Learned estimates of DFT results for real and hypothetical materials (not simulated directly).

* Ag2Ba2Te3 (P21/c), (010) surface: ML-r²SCAN+rVV10 surface energy 0.5 J/m^2